Estimated by a model fitted to DFT

surrogate r2SCAN gives the Re–vacancy pair moving on the C sublattice in hexagonal CSi (P6_3mc, hexagonal) (4H, charge state -2) a migration barrier of 3.66 eV.
estimated HSE06 predicts that interstitial Fe (Fe(i)) diffusion in cubic In2O3 (Ia-3, cubic) (bixbyite, charge state +4) has a migration barrier of 1.15 eV.